Surrogate-model predictions

ML-estimated r2SCAN+rVV10 run on Fm-3m PtSn2(110) on Pnma CoB(210) finished: work of separation W_sep = 2.2 J m⁻²
ML-estimated r2SCAN+rVV10 run on MoC(10-11) [P-6m2]/CrB₄(100) [Pnnm] finished: work of separation W_sep = 4.6 J m⁻²
ML-estimated r2SCAN+rVV10 run on ZrRh₃(100) [Pm-3m]/ZnIn₂Se₄(100) [I-4] (remark: this method failed a lab check: work of separation) finished: work of separation W_sep = 2.4 J m⁻²
ML-estimated r2SCAN+rVV10 run on I4/mmm TiAl3(001) on Fm-3m Ag(111) finished: work of separation W_sep = 2.5 J m⁻²
ML-estimated r2SCAN+rVV10 run on Zr₅Te₄(100) [I4/m]/TiSi₂(010) [Cmcm] finished: work of separation W_sep = 1.1 J m⁻²
ML-estimated r2SCAN+rVV10 run on ErMg(100) [Pm-3m]/HfC(100) [Fm-3m] finished: work of separation W_sep = 2.3 J m⁻²
ML-estimated r2SCAN+rVV10 run on Al(111) in contact with fluorite-structured CoSi₂(111) (remark: this method has passed no lab check, and failed one on pairs that react) finished: work of separation W_sep = 2.3 J m⁻²
ML-estimated r2SCAN+rVV10 run on Lu(0001) [P6₃/mmc]/BaZrO₃(100) [Pm-3m] (remark: this method failed a lab check: work of separation) finished: work of separation W_sep = 1.9 J m⁻²
ML-estimated r2SCAN+rVV10 run on Pnma FeB(001) on Fm-3m Li2Se(110) (remark: this method failed a lab check: work of separation) finished: work of separation W_sep = 0.9 J m⁻²
ML-estimated r2SCAN+rVV10 run on InBi(102) [P4/nmm]/TbZn(100) [Pm-3m] finished: work of separation W_sep = 2 J m⁻²
ML-estimated r2SCAN+rVV10 run on Cmcm TaB(010) on Pm-3m NbRh3(110) finished: work of separation W_sep = 5.8 J m⁻²
ML-estimated r2SCAN+rVV10 run on TeO₃(0001) [R-3c]/IrF₃(0001) [R-3c] finished: work of separation W_sep = 3.1 J m⁻²